Neural-network predictions

With ML-r2SCAN+rVV10, we obtain for bilayer PtI2 (remark: this method failed a lab check) a work of separation of 0.313 J m⁻².
With ML-DFT-HSE06, we obtain for F_{Te} in barium tritelluride (BaTe3) (space group P-421m, No. 113) (remark: further charges may be stable) a (+1/0) level relative to the valence band maximum of 0.51 eV.
With ML-DFT-r2SCAN, we obtain for CaSiTeO6 (space group P312, No. 149) an effective mass of a hole (m*h) of 7.3 m_e.
With ML-DD-RSH-CAM, we obtain for N_{S} in silicon disulfide (SiS2) (space group I-42d, No. 122) (remark: further charges may be stable) a (0/-1) level relative to the valence band maximum of 1.49 eV.